crystal & functional & remark & threshold shift [V] \\
\hline
a-SiO₂/a-HfO₂ interface with Lu–Pm oxide interlayer (cation ratio 50:50) & ML-r²SCAN & a learned potential made the glass; this method failed a lab check; the HfO2 is largely crystalline & -0.399 \\
a-SiO₂/a-HfO₂ interface with Eu–La oxide interlayer (cation ratio 50:50) & ML-r²SCAN & a learned potential made the glass; this method failed a lab check; the HfO2 is largely crystalline & -0.547 \\